# Neural-network predictions for possibly hypothetical materials

Crystal, Space group, System, Method, Lattice thermal conductivity in 100 nm grains [W/(m K)]
Ba2CuWO6, P1, at 300 K, ML-DFT (r2SCAN), 2.06